Machine-learning estimates, not calculations

## P6/mmm VB$_2$(10-12) on a P-42$_1$m BaS$_3$(001) substrate
ML-r2SCAN+rVV10 results
remark: this method failed a lab check: work of separation
interfacial work of separation: 2.65 J m-2

## P6/mmm ZrB$_2$(11-20) on a Pm-3m CoAl(100) substrate
ML-r2SCAN+rVV10 results
interfacial work of separation: 5.5 J m-2

## Im-3m Na(110) on a Fddd RuGa$_2$(001) substrate
ML-r2SCAN+rVV10 results
remark: this method failed a lab check: work of separation
interfacial work of separation: 1.51 J m-2

## interface between Al$_3$Sc(111) and tetragonal zirconia-structured HfO$_2$(101)
ML-r2SCAN+rVV10 results
remark: this method failed a lab check: a work of adhesion's change between two substrates
interfacial work of separation: 1.3 J m-2